Crystal & Space group & Method & E$_{form}$ [eV per atom] \\
\hline
La$_{2}$N$_{2}$NiPdV$_{8}$ & No. 119 & ML-DFT-r2SCAN & -0.53 \\